Surrogate-model predictions

ML-predicted r²SCAN+rVV10 predicts that Ir<sub>2</sub>P(110) [Fm-3m] deposited on LaCuO<sub>3</sub>(11-20) [R-3c] has a W<sub>sep</sub> of 2.09 J/m^2.

ML-predicted r²SCAN+rVV10 predicts that ScGe(010) [Cmcm] deposited on CuInSe<sub>2</sub>(110) [I-42d] (remark: this method failed a lab check: work of separation) has a W<sub>sep</sub> of 1.36 J/m^2.

ML-predicted r²SCAN+rVV10 predicts that YbHg(110) [Pm-3m] deposited on Fe(110) [Im-3m] has a W<sub>sep</sub> of 2.6 J/m^2.

ML-predicted r²SCAN+rVV10 predicts that Pm-3m FeCo(110) on P4/mmm PdHg(101) has a W<sub>sep</sub> of 2.87 J/m^2.

ML-predicted r²SCAN+rVV10 predicts that ZnS(10-10) [P6<sub>3</sub>mc] [4H polytype] deposited on CaCrO<sub>4</sub>(100) [I4<sub>1</sub>/amd] has a W<sub>sep</sub> of 0.57 J/m^2.

ML-predicted r²SCAN+rVV10 predicts that NiSi<sub>2</sub>(110) [Fm-3m] deposited on Cu<sub>3</sub>Sn(100) [Pmmn] has a W<sub>sep</sub> of 2.15 J/m^2.

ML-predicted r²SCAN+rVV10 gives ZnSiO<sub>3</sub>(110) [C2/c] deposited on MgS(100) [Fm-3m] a W<sub>sep</sub> of 0.67 J/m^2.

ML-predicted r²SCAN+rVV10 gives Fm-3m Cu(100) on Pm-3m Ni3Si(110) a W<sub>sep</sub> of 4.18 J/m^2.

ML-predicted r²SCAN+rVV10 predicts that HfW<sub>2</sub>(111) [Fd-3m] deposited on Rh(111) [Fm-3m] has a W<sub>sep</sub> of 6.16 J/m^2.

ML-predicted r²SCAN+rVV10 predicts that As<sub>2</sub>Te<sub>3</sub>(001) [C2/m] deposited on AlP(110) [F-43m] has a W<sub>sep</sub> of 0.45 J/m^2.

ML-predicted r²SCAN+rVV10 gives LiPb(11-20) [R-3m] deposited on BaZnF<sub>4</sub>(010) [Cmc2<sub>1</sub>] (remark: this method failed a lab check: work of separation) a W<sub>sep</sub> of 0.56 J/m^2.

ML-predicted r²SCAN+rVV10 predicts that YZn(111) [Pm-3m] deposited on BN(111)B [F-43m] (remark: this method failed a lab check: work of separation) has a W<sub>sep</sub> of 3.72 J/m^2.

ML-predicted r²SCAN+rVV10 predicts that SiC(110) [F-43m] deposited on LaAlO<sub>3</sub>(10-14) [R-3c] has a W<sub>sep</sub> of 3.22 J/m^2.

ML-predicted r²SCAN+rVV10 gives Nb<sub>3</sub>Si<sub>2</sub>(110) [P4/mbm] deposited on RuB<sub>2</sub>(110) [Pmmn] a W<sub>sep</sub> of 4.47 J/m^2.

ML-predicted r²SCAN+rVV10 predicts that anti-CdI2-structured Nb<sub>2</sub>C(01−12) with a Pd(001) overlayer (remark: this method has passed no lab check, and failed one on pairs that react) has a W<sub>sep</sub> of 4.17 J/m^2.

ML-predicted r²SCAN+rVV10 predicts that BaZrN<sub>2</sub>(001) [P4/nmm] deposited on GeO<sub>2</sub>(100) [P4<sub>2</sub>/mnm] has a W<sub>sep</sub> of 0.91 J/m^2.